Estimated by a model fitted to DFT

1. tetragonal TiAl$_{3}$ (001)/fcc Au (111) interface: ML-estimated r2SCAN+rVV10 work of separation 3.3 J/m²
2. 413 MAX phase AlTi$_{4}$N$_{3}$ (0001)/monoclinic GaTe (20-1) interface: ML-estimated r2SCAN+rVV10 (remark: this method failed a lab check: work of separation) work of separation 1.9 J/m²
3. A15 Nb$_{3}$Au (100)/orthorhombic PtGe (001) interface: ML-estimated r2SCAN+rVV10 work of separation 3.7 J/m²
4. orthorhombic Pd$_{3}$S (110)/tetragonal MnIr (110) interface: ML-estimated r2SCAN+rVV10 work of separation 3.3 J/m²
5. Fm-3m MnS(100) on Immm Li2PdO2(001): ML-estimated r2SCAN+rVV10 work of separation 1 J/m²
6. tetragonal W$_{2}$B (211)/cubic BaMoO$_{3}$ (100) interface: ML-estimated r2SCAN+rVV10 work of separation 3 J/m²
7. fcc Au (110)/tetragonal NbAs (101) interface: ML-estimated r2SCAN+rVV10 work of separation 2.5 J/m²
8. Cmcm Hf3AlN(001) on I-42d CuGaS2(101): ML-estimated r2SCAN+rVV10 (remark: this method failed a lab check: work of separation) work of separation 2.4 J/m²